Surrogate-model predictions

ML-predicted r2SCAN+rVV10 predicts that Pm3̄m ErMg(111) deposited on Fm3̄m CaTe(100) (remark: this method failed a lab check: work of separation) has a work of separation per unit area of 0.99 J/m².
ML-predicted r2SCAN+rVV10 gives Pm-3m NiAl(110) on Pm-3m TiIr3(110) a work of separation per unit area of 4.84 J/m².
ML-predicted r2SCAN+rVV10 predicts that R3̄m KYS₂(0001) deposited on I4/mmm OsAl₂(110) has a work of separation per unit area of 0.44 J/m².
ML-predicted r2SCAN+rVV10 gives P6₃/mmc Co(101̄1) deposited on P3̄m1 Sb₂Te(0001) a work of separation per unit area of 1.58 J/m².